However they are worded, all statements below give machine-learned estimates of the named method's results, not calculations or measurements. Some random noise has been added.

The surrogate HSE number for the binding energy E_b (neutral pair from neutral constituents, > 0 is attractive) of a Cr–C defect pair (Cr(Ge)–C(i)) in diamond-cubic Ge (Fd-3m) is about 2.4 eV.
In surrogate HSE, the pairing energy for neutral pair from neutral constituents (> 0 is attractive) associated with a complex of interstitial Sc and a substitutional C atom in Si (silicon) is 0.1 eV.
For a nearest-neighbor Co_{Ge}–Br_{Ge} pair in Ge, we find the surrogate HSE binding energy for neutral defects (isolated defects minus complex) to be 2.1 eV.
The value we adopt for the surrogate HSE binding energy (neutral defects, positive means attraction) of the C-N pair (C(i)–N(i)) in diamond cubic silicon is 2.5 eV.
Our surrogate HSE estimate of the interstitial trapping energy for the Au_i defect trapped by the dopant-decorated vacancy P2V in germanium (remark: all defects neutral) is 4.6 eV.
